| Compound | Functional | Segregation free energy at grain boundaries (ΔF<sub>seg</sub>) [eV] |
|---|---|---|
| Pt alloyed with Bi (T = 550 K) | ML-r²SCAN | -0.7 |
| Ag alloyed with Zr (T = 500 K) | ML-r²SCAN | -0.2 |
| Ti alloyed with Sn (T = 450 K) | ML-r²SCAN | -0.2 |
| Al alloyed with Hf (T = 700 K) | ML-r²SCAN | -0.3 |